Task: estimate the ML-r2SCAN result for an isolated Hf solute atom in Ni.
Answer: heat of solution from its element -1.00 eV